Predictions of a model fitted to DFT.

With ML-DFT (r2SCAN), we obtain for hexagonal Y2MnAl3 intermetallic [P63/mmc] a rigidity modulus of 63 GPa.
With ML-DFT (r2SCAN), we obtain for tetragonal magnesium selenide (MgSe3) [P-421m] a rigidity modulus of 15.7 GPa.
Calculations on monoclinic tin tungsten oxide (SnW2O8) [C2/c] with ML-DFT (r2SCAN) yield a rigidity modulus of 50 GPa.
Calculations on rhombohedral tantalum boride (Ta5B2) [R-3m] with ML-DFT (r2SCAN) yield a rigidity modulus of 112 GPa.
Calculations on orthorhombic magnesium niobium silicide (MgNbSi2) [Cmcm] with ML-DFT (r2SCAN) yield a rigidity modulus of 71 GPa.
With ML-r²SCAN+rVV10, we obtain for monoclinic beryllium silver nitride (BeAgN) [C2/m] a rigidity modulus of 43.9 GPa.
Calculations on rhombohedral lanthanum bismuth selenide (La11BiSe10) [R-3m] with ML-DFT (PBEsol) yield a rigidity modulus of 33.3 GPa.
With ML-DFT (r2SCAN), we obtain for rhombohedral KLaMgTeO6 [R3] a rigidity modulus of 72 GPa.